Surrogate-model predictions

compound  space group  case  theory  result
monoclinic HfO2  P21/c  Nb on Hf's site next to interstitial F  surrogate DFT-HSE06  E_bind for neutral defects (positive if bound) 2.83 eV
sapphire (Al2O3)  -  Hf_Al–P_Al pair  surrogate DFT-HSE06  E_bind for Hf_Al′ + P_Al′′′′ -> (Hf_Al-P_Al)′′′′′ (positive if bound) 2.3 eV
α-quartz SiO2  P3221  C_O–Re_Si pair  ML-DFT-HSE06  E_bind for C_O^× + Re_Si^• -> (C_O-Re_Si)^• (positive if bound) 2.94 eV
c-Si  -  Br_Si–Cl_i pair  estimated DFT-HSE06  E_bind for Br_Si^× + Cl_i^• -> (Br_Si-Cl_i)^• (positive if bound) 1.47 eV
diamond-cubic Ge  Fd-3m  Ga on Ge's site next to interstitial Mn  ML-estimated DFT-HSE06  E_bind for Fermi energy at the valence band edge (positive if bound) 0.83 eV
wurtzite AlN  -  Mn_Al–Si_Al pair  surrogate DFT-HSE06  E_bind for Fermi energy at mid-gap (positive if bound) 0.67 eV
CuAu-I ordered In0.5Ga0.5As  P-4m2  Ca_Ga–Sc_In pair, an ordered alloy  ML-estimated DFT-HSE06  E_bind for Fermi energy at the valence band edge (positive if bound) -0.01 eV
α-quartz GeO2  P3121  Cu_Ge–H_i pair  surrogate DFT-HSE06  E_bind for neutral defects (positive if bound) 5.54 eV